Estimates for ideal, clean interfaces

According to estimated r2SCAN+rVV10, Al(001) on Sc2Si2O7(110) (thortveitite structure) (remark: this method failed a lab check: a work of adhesion's change between two substrates) has a W_sep of 0.65 J/m^2.
At the estimated r2SCAN+rVV10 level, TaP (103) on HfN (100) shows a W_sep of 2.34 J/m^2.
According to estimated r2SCAN+rVV10, Ge (111) on GaAs (111)B has a W_sep of 1.6 J/m^2.
At the estimated r2SCAN+rVV10 level, Nb (110) on V3B2 (100) shows a W_sep of 5.41 J/m^2.
At the estimated r2SCAN+rVV10 level, Pt (100) on Li2Te (111) (remark: this method failed a lab check: work of separation) shows a W_sep of 1.52 J/m^2.
At the estimated r2SCAN+rVV10 level, TiN (100) on Li (100) shows a W_sep of 1.46 J/m^2.
According to estimated r2SCAN+rVV10, VB (010) on BiOBr (001) (remark: this method failed a lab check: work of separation) has a W_sep of 1.03 J/m^2.
At the estimated r2SCAN+rVV10 level, P63/mmc Nd(0001) on R-3 BiI3(0001) (remark: this method failed a lab check: work of separation) shows a W_sep of 1.33 J/m^2.
At the estimated r2SCAN+rVV10 level, MnPt (101) on fcc Co (100) shows a W_sep of 4.15 J/m^2.
At the estimated r2SCAN+rVV10 level, Pm-3m ScPt3(100) on F-43m CdTe(100) (remark: this method failed a lab check: work of separation) shows a W_sep of 1.99 J/m^2.
According to estimated r2SCAN+rVV10, Fm-3m AgBr(100) on I-42d ZnSnAs2(110) has a W_sep of 0.75 J/m^2.
According to estimated r2SCAN+rVV10, P63/mmc Zn(0001) on P6/mmm BaAg5(0001) has a W_sep of 1.64 J/m^2.
At the estimated r2SCAN+rVV10 level, Co2FeAl (111) on IrF3 (10-11) (remark: this method failed a lab check: work of separation) shows a W_sep of 2.73 J/m^2.
At the estimated r2SCAN+rVV10 level, ThN (111) on Sb (0001) shows a W_sep of 1.59 J/m^2.
At the estimated r2SCAN+rVV10 level, Nb3Al2C (100) on Lu (10-10) shows a W_sep of 3.51 J/m^2.
According to estimated r2SCAN+rVV10, HfRu (111) on hexagonal CdSe (0001)A (remark: this method failed a lab check: work of separation) has a W_sep of 2.19 J/m^2.